According to ML-DFT (r2SCAN), MgCoSb$_{6}$ (C2/m) has a shear modulus of 33.1 GPa.
According to ML-r2SCAN+U, Al$_{25}$FeO$_{39}$ (P1) (remark: without LO-TO splitting) has a top optical phonon of 875 cm-1.
According to ML-r2SCAN with HSE06 band edges, substitutional W on the Ta site in ZnTaO$_{3}$F (P-1) (remark: further charges may be stable) has a transition level above valence band (+1/0) of 4.10 eV.
At the ML-DFT (r2SCAN) level, CdScNpO$_{6}$ (P-31c) shows an estimated band gap of 1.27 eV.
According to ML-DFT (r2SCAN), Ba$_{16}$Na$_{2}$TlIn$_{4}$Au$_{2}$ (C2/m) has an energy of formation of -0.36 eV/atom.
According to ML-DFT (r2SCAN), the (021) surface of Ba6Sb3O (Cmc21) has an adsorption energy of N by r2SCAN of -0.68 eV.
According to ML-r2SCAN+rVV10, a film of TaAs$_{2}$ (20-1) (C2/m) on KCl (100) (Fm-3m) (remark: this method failed a lab check) has a work of separation of 0.27 J/m².
At the ML-DFT (r2SCAN) level, Ti$_{6}$AlN$_{2}$ (110) (P4$_{2}$/mnm) shows a work function of 3.58 eV.